crystal; functional; remark; result
a-Y0.6In0.4O1.09N0.27 on germanium; ML-r2SCAN with hybrid band edges; "a learned potential made the glass; this method failed a lab check"; electron barrier 0.72 eV
amorphous Al46Ti38Hf16 oxide; ML-r²SCAN; a learned potential made the glass; static dielectric constant 16.8